formula & space group & functional & predicted band gap [eV] \\
\hline
ScAg8In2 & C2/m, #12 & ML-DFT (r2SCAN) & 0.0 \\
SrBe7Zn2SnO12 & Fm-3m, #225 & ML-DFT (r2SCAN) & 4.1 \\
SrGaC & C2/m & ML-DFT (PBEsol) & 0.0 \\
Zr2Zn9Ga2Rh3 & C2/m, #12 & ML-DFT (r2SCAN) & 0.0 \\
Sc6MnFe2 & P-62m, #189 & ML-DFT (r2SCAN) & 0.0 \\
Sr3Si6O9N4 & P3, #143 & ML-DFT (r2SCAN) & 5.0 \\
PdIr4 & I4/m, #87 & ML-DFT (r2SCAN) & 0.0 \\
Li2Mn19Si6O32 & C2/m, #12 & ML-DFT (r2SCAN) & 1.4 \\
Se10H16O4 & P-1 & ML-r2SCAN+rVV10 & 1.6 \\
Ni2Ge3PdPb3 & Pmm2, #25 & ML-DFT (r2SCAN) & 0.0 \\
Pd2ZrSe3 & P21/m & ML-r2SCAN+rVV10 & 0.0 \\
Co4C & P21/m, #11 & ML-DFT (r2SCAN) & 0.0 \\
BaGeSb & P4/nmm, #129 & ML-r2SCAN+rVV10 & 0.0 \\
NbVCo2P2 & Pm & ML-DFT (r2SCAN) & 0.0 \\
MgAgAu2Al2 & P-3m1 & ML-DFT (r2SCAN) & 0.0 \\
Al3In2Ga6SnPd3 & P21/m, #11 & ML-DFT (r2SCAN) & 0.0 \\